Machine-learning estimates, not calculations

formula, method, remark, result
film of hexagonal Ti2AlN(0001) on rhombohedral CaCO3(0001), ML-r2SCAN+rVV10, this method failed a lab check: work of separation, work of separation (WoS) 2.3 J m-2
film of cubic YSe(100) on cubic NbRh3(100), ML-r2SCAN+rVV10, -, work of separation (WoS) 2.9 J m-2
film of hexagonal La(0001) on hexagonal NbAu2(10-10), ML-r2SCAN+rVV10, -, work of separation (WoS) 3.1 J m-2
film of cubic MgIn2S4(100) on tetragonal CaO2(001), ML-r2SCAN+rVV10, -, work of separation (WoS) 0.3 J m-2
film of cubic C(100) on tetragonal K2PtCl4(001), ML-r2SCAN+rVV10, -, work of separation (WoS) 0.3 J m-2
film of tetragonal Hf3Si2(111) on cubic NdHg(100), ML-r2SCAN+rVV10, -, work of separation (WoS) 2.7 J m-2
film of orthorhombic IrGe(011) on hexagonal MoN(10-11), ML-r2SCAN+rVV10, -, work of separation (WoS) 3.2 J m-2
film of orthorhombic V2B3(010) on tetragonal Mo3B2(201), ML-r2SCAN+rVV10, -, work of separation (WoS) 4.7 J m-2
film of hexagonal Hf(0001) on hexagonal Ti(10-11), ML-r2SCAN+rVV10, -, work of separation (WoS) 4.1 J m-2
film of tetragonal CdZnTe2(112) [zincblende (110)] on cubic ZnS(110), ML-r2SCAN+rVV10, -, work of separation (WoS) 0.3 J m-2
P63/mmc Sm(0001) on Fm-3m ThSe(100), ML-r2SCAN+rVV10, -, work of separation (WoS) 1.6 J m-2
Pd(111)/Co2Si-type Ni2Si(101), ML-r2SCAN+rVV10, "this method has passed no lab check, and failed one on pairs that react", interfacial cleavage energy 4.2 J m-2
film of cubic YSe(100) on hexagonal VB2(10-11), ML-r2SCAN+rVV10, -, work of separation (WoS) 2 J m-2
film of cubic Ir(100) on orthorhombic PtSi(011), ML-r2SCAN+rVV10, -, work of separation (WoS) 4.4 J m-2
film of cubic Pb(100) on orthorhombic CuSe2(101), ML-r2SCAN+rVV10, -, work of separation (WoS) 0.7 J m-2
film of tetragonal V5Si3(101) on cubic LaZn(111), ML-r2SCAN+rVV10, -, work of separation (WoS) 2.9 J m-2